Surrogate-model predictions (not simulated directly).

* Ca3 N8 Ta3 Y1 (space group R-3m): ML-DFT-r2SCAN hole mass 0.5 m_e
* amorphous Ga36Lu8Ge8Te48: ML-r2SCAN+rVV10 (remark: a learned potential made the glass) density 5.8 g/cm³